Predictions of a model fitted to DFT (not first-principles results).

ML-r²SCAN+rVV10 gives a-Hf$_{32.2}$La$_{1.3}$O$_{66.4}$ (remark: a learned potential made the glass) a Young's modulus of 147 GPa.

ML-r²SCAN+rVV10 predicts that a-SiCN:H (41 at.% Si, 11 at.% C, 27 at.% N and 21 at.% H, density 2.416 g/cm³) (remark: a learned potential made the glass) has a Young's modulus of 156 GPa.